At the ML-r²SCAN level, Li4PtTiO6 (C2) (remark: without LO-TO splitting) shows a highest optical phonon frequency at Γ of 659 cm^-1. At the ML-r2SCANh level, Ca₂FeNbTe₆ (P2₁/c, monoclinic) (remark: without LO-TO splitting) shows a highest optical phonon frequency at Γ of 232 cm^-1. According to ML-r2SCAN+rVV10, Ba₃GeO (Pnma, orthorhombic) (remark: without LO-TO splitting) has a highest optical phonon frequency at Γ of 305 cm^-1. According to ML-r²SCAN, Sr₂Al₃Si (Pmm2, orthorhombic) (remark: without LO-TO splitting) has a highest optical phonon frequency at Γ of 405 cm^-1. At the ML-HSEsol level, SmBi₂GeNbO₉ (P2₁, monoclinic) (remark: without LO-TO splitting) shows a highest optical phonon frequency at Γ of 885 cm^-1. At the ML-r²SCAN level, sodium disilicate (I4̄c2, tetragonal) (remark: without LO-TO splitting) shows a highest optical phonon frequency at Γ of 1122 cm^-1. At the ML-r²SCAN level, SrBrCl (F-43m) (remark: without LO-TO splitting) shows a highest optical phonon frequency at Γ of 162 cm^-1. At the ML-r²SCAN level, zirconium diantimonide (Pnma, orthorhombic) (remark: without LO-TO splitting) shows a highest optical phonon frequency at Γ of 210 cm^-1. According to ML-r²SCAN, TiMn₃C₄ (Pm3̄m, cubic) (remark: without LO-TO splitting) has a highest optical phonon frequency at Γ of 696 cm^-1. According to ML-r²SCAN, AgCuGaBr₆ (C2/c, monoclinic) (remark: without LO-TO splitting) has a highest optical phonon frequency at Γ of 254 cm^-1. According to ML-r²SCAN, Ca2ScNbO6 (P21/c) (remark: without LO-TO splitting) has a highest optical phonon frequency at Γ of 797 cm^-1. According to ML-r²SCAN, BaSrCa₂Pr₄O₁₀ (Cc, monoclinic) (remark: without LO-TO splitting) has a highest optical phonon frequency at Γ of 557 cm^-1. According to ML-r²SCAN, Sr3Pd2Sn3 (Cmcm) (remark: without LO-TO splitting) has a highest optical phonon frequency at Γ of 174 cm^-1. According to ML-r²SCAN, Co₁₃O₁₆ (R3̄m, rhombohedral) (remark: without LO-TO splitting) has a highest optical phonon frequency at Γ of 658 cm^-1. At the ML-HSE06 level, In3NbO7 (P21) (remark: without LO-TO splitting) shows a highest optical phonon frequency at Γ of 848 cm^-1. According to ML-r2SCAN+U, BaLaCuCoO₅ (P4mm, tetragonal) (remark: without LO-TO splitting) has a highest optical phonon frequency at Γ of 624 cm^-1.